Estimates for ideal, clean interfaces

When Be(0001) on WO3(−101) (monoclinic tungsten trioxide structure) is calculated with ML-r2SCAN+rVV10 (remark: this method failed a lab check: a work of adhesion's change between two substrates), the separation work is 1.25 J m⁻².